Surrogate-model predictions

With surrogate r²SCAN+rVV10, we obtain for Pnma TiSi(001)/Pm-3m HfRu(110) a work of separation of 3.48 J/m². With surrogate r²SCAN+rVV10, we obtain for Pnma PtSi(011)/Pm-3m YbHg(111) a work of separation of 2.33 J/m². Calculations on P42/mnm V8N(100)/C2/m Al2O3(100) with surrogate r²SCAN+rVV10 (remark: this method failed a lab check: work of separation) yield a work of separation of 1.52 J/m². With surrogate r²SCAN+rVV10, we obtain for Cmcm VB(010)/P-3m1 La2O2Se(0001) (remark: this method failed a lab check: work of separation) a work of separation of 1.84 J/m². With surrogate r²SCAN+rVV10, we obtain for F-43m NbRuSb(110)/R-3m KDyS2(10-14) a work of separation of 0.96 J/m². Calculations on Pm-3m NiAl(110) on P-3m1 La2O2S(0001) with surrogate r²SCAN+rVV10 (remark: this method failed a lab check: work of separation) yield a work of separation of 0.97 J/m². With surrogate r²SCAN+rVV10, we obtain for Fm-3m Cu(111)/R-3m NaInSe2(10-14) (remark: this method failed a lab check: work of separation) a work of separation of 1.11 J/m². Calculations on Pa-3 PdAs2(111)/P-3m1 BaMg2P2(0001) with surrogate r²SCAN+rVV10 (remark: this method failed a lab check: work of separation) yield a work of separation of 1.7 J/m². Calculations on Pna21 CdP2(100)/Fm-3m ZrO2(110) with surrogate r²SCAN+rVV10 yield a work of separation of 0.95 J/m². Calculations on Fm-3m ThN(100)/Fm-3m LiF(100) with surrogate r²SCAN+rVV10 (remark: this method failed a lab check: work of separation) yield a work of separation of 0.73 J/m². Calculations on Pm-3m Cu3Au(111) on Fd-3m TiW(100) [bcc (100)] with surrogate r²SCAN+rVV10 yield a work of separation of 3.47 J/m². Calculations on F-43m ZnTe(110)/R-3 CaSnO3(01-12) with surrogate r²SCAN+rVV10 yield a work of separation of 0.52 J/m².